Compound & Space group & Case & Theory & Remark & Result \\
\hline
Ga$_{3}$OPSe$_{3}$ & Cm, monoclinic & selenium vacancy, in the growth environment that most promotes this defect & ML-r2SCAN with HSE06 band edges & further charges may be stable & formation energy with the Fermi level at midgap 1.29 eV \\
CdS$_{2}$ & Pa$\bar{3}$, cubic & interstitial hydrogen, in the growth environment that most promotes this defect & ML-r2SCAN with HSE06 band edges & further charges may be stable & formation energy with the Fermi level at midgap 0.98 eV \\
As$_{4}$Ba$_{3}$Si$_{2}$ & C2/c, monoclinic & sulfur-for-arsenic substitution, in the growth environment that most promotes this defect & ML-r2SCAN+rVV10 with HSE06 band edges & further charges may be stable & formation energy with the Fermi level at midgap 0.58 eV \\
AgBi$_{2}$LiS$_{4}$ & P2/m, monoclinic & iron-for-lithium substitution & an ML model of the study of a defect (r2SCAN+rVV10, against HSE06's band edges) & further charges may be stable & ΔH$_{f}$ of the defect at E$_{F}$ = E$_{VBM}$ + E$_{g}$/2 in its most favorable growth limit 0.59 eV \\
SiSe2 & P21/c & Se vacancy, in the growth that favours it most & ML-r2SCAN with HSE06 band edges & further charges may be stable & formation energy with the Fermi level at midgap 1.29 eV \\
zinc phosphide & P4$_{2}$/nmc, tetragonal & native phosphorus interstitial, in the growth environment that most promotes this defect & ML-r2SCAN with HSE06 band edges & further charges may be stable & formation energy with the Fermi level at midgap 2.06 eV \\
strontium trisulfide & Aea2, orthorhombic & bromine-for-sulfur substitution, in the growth environment that most promotes this defect & ML-r2SCAN+rVV10 with HSE06 band edges & further charges may be stable & formation energy with the Fermi level at midgap 0.19 eV \\
ordered Mg$_{0.5}$Zn$_{0.5}$S & P$\bar{4}$m2, tetragonal & lithium-for-zinc substitution, in the growth environment that most promotes this defect & ML-r2SCAN with HSE06 band edges & further charges may be stable & formation energy with the Fermi level at midgap 0.06 eV \\
Ra2ZrO4 & I4/mmm & interstitial Ra, in the growth that favours it most & ML-r2SCAN with HSE06 band edges & further charges may be stable & formation energy with the Fermi level at midgap 2.42 eV \\
Ca$_{4}$P$_{8}$Sr & C2/m, monoclinic & tin-for-phosphorus substitution, in the growth environment that most promotes this defect & ML-r2SCAN with HSE06 band edges & further charges may be stable & formation energy with the Fermi level at midgap 0.83 eV \\
SrS & Fm-3m & Y on Sr's site, in the growth that favours it most & ML-r2SCAN+rVV10 with HSE06 band edges & further charges may be stable & formation energy with the Fermi level at midgap -1.14 eV \\
In7GaP8 & F-43m & interstitial In, in the growth that favours it most & ML-r2SCAN+rVV10 with HSE06 band edges & further charges may be stable & formation energy with the Fermi level at midgap 2.63 eV \\
BaMnS$_{5}$Sc$_{2}$ & Amm2, orthorhombic & zirconium-for-scandium substitution, in the growth environment that most promotes this defect & ML-r2SCAN with HSE06 band edges & further charges may be stable & formation energy with the Fermi level at midgap -0.19 eV \\
magnesium germanium phosphide & I$\bar{4}$2d, tetragonal & carbon-for-phosphorus substitution, in the growth environment that most promotes this defect & ML-r2SCAN with HSE06 band edges & further charges may be stable & formation energy with the Fermi level at midgap 2.40 eV \\
boron carbide & Cm, monoclinic & cobalt-for-carbon substitution, in the growth environment that most promotes this defect & ML-r2SCAN with HSE06 band edges & further charges may be stable & formation energy with the Fermi level at midgap 2.97 eV \\
diphosphorus triselenide & C2/m, monoclinic & interstitial hydrogen & an ML model of the study of a defect (r2SCAN+rVV10, against HSE06's band edges) & further charges may be stable & ΔH$_{f}$ of the defect at E$_{F}$ = E$_{VBM}$ + E$_{g}$/2 in its most favorable growth limit 1.25 eV \\